None of the values below was calculated or measured; each is a machine-learned estimate of what the named method would yield. Some random noise has been added.

System: H at an interstitial site paired with the Bi-on-O substitution at nearest-neighbour distance in litharge-type SnO; functional: surrogate HSE06; pair stabilization energy (energy saved by combining two neutral defects into a neutral complex): about 0.6 eV.
In surrogate r2SCAN, the film-substrate work of separation (including relaxation, with the impurity remaining on the surface where it is more stable) associated with Au(111) on orthorhombic perovskite-type LaGaO3(010) with 0.94 ML of S between them (remark: not checked against measurements) is 0.0 J/m2.
For the first-neighbour pair formed by a vacancy left by a missing Mo atom and the C adatom in monolayer MoSe2, the pair binding strength (energy by which the neutral pair lies below its separate neutral constituents) at the surrogate HSE06 level of theory is 2.7 eV.
Result for the Co interstitial at the junction of TiCu2Al and Si(110) (remark: an idealized interface), surrogate r2SCAN level, interface segregation energy (referenced to the dopant inside the semiconductor, negative if the best interface site attracts it): -2.3 eV.
In this work, the binding energy (separated minus paired, all defects neutral) for the nearest-neighbour configuration of Cl on the P sublattice and one W atom in an interstitial position in InP at the surrogate HSE06 level is about 1.15 eV.
Within the surrogate HSE06 approximation, the pair binding energy (energy of the isolated neutral defects minus that of the neutral pair) for the Cr_Zr substitutional defect as a nearest neighbour of the Cd-on-Zr substitution in Hf0.5Zr0.5O2 in hafnia's polar orthorhombic form, with Hf and Zr in alternate (001) planes takes the value 1.48 eV.
